We used a machine-learned model to estimate what the named method would give for every value below; these are not calculations or measurements. Some random noise has been added.

Within the ML-estimated r2SCAN+rVV10 approximation, the relaxed separation energy per unit area for a layer of W(110) on a substrate of S-ended 211 MAX-type Ti2SC(0001) with 6.8 atoms of Al per square nanometre sandwiched between them (remark: this method has passed no lab check, and failed one on pairs that react) takes the value about 2.2 J/m².
In ML-estimated r2SCAN+rVV10, the film-substrate work of separation (including relaxation, with the impurity remaining on the surface where it is more stable) associated with Sc(0001) on TiSi-ended Ti5Si3(0001) (Mn5Si3 structure) with H at a coverage of 1/2 ML trapped beneath the film (remark: this method has passed no lab check, and failed one on pairs that react) is 2.96 J/m2.
The table lists the ML-estimated r2SCAN relaxed work of adhesion for the Cu3Au(111)/VB(101) (CrB structure) junction incorporating B impurities at 7.4e14 cm⁻² (remark: not checked against measurements) as 2.8 J/m2.
The short answer is that the ML-estimated r2SCAN+rVV10 relaxed work of adhesion for Cr(110) on tungsten carbide-type TaN(10-10) with 9.2 atoms/nm² of F where the two meet (remark: this method has passed no lab check, and failed one on pairs that react) is 0.4 J/m².
The ML-estimated r2SCAN+rVV10 number for the interfacial work of separation of Ag(111)/rock salt-type TaN(001) with O at a coverage of 0.44 ML between film and substrate (remark: this method has passed no lab check, and failed one on pairs that react) is about 1.4 J/m².
Next is Sn(100)/HfGeO4(001) (scheelite structure) with 4.3 S atoms per square nanometre between film and substrate (remark: this method failed a lab check: a work of adhesion's change between two substrates), where ML-estimated r2SCAN+rVV10 puts the relaxed interfacial work of separation at 0.33 J/m2.
